Neural-network predictions for known or invented materials (not calculations)

[ML-r²SCAN with HSE06 band edges] Mg2La on Ge(110) (remark: this method failed a lab check): n-type SBH = 0.59 eV
[ML-r²SCAN with HSE06 band edges] interface between Ni2P and GaN(10-10) (remark: this method failed a lab check): n-type SBH = 0.93 eV
[ML-r²SCAN with HSE06 band edges] interface between Ru2B3 and Si(110), with interfacial Pt (remark: this method failed a lab check): n-type SBH = 0.64 eV
[ML-r²SCAN with HSE06 band edges] CuAl2 on c-BN(001) (remark: this method failed a lab check): n-type SBH = 2.76 eV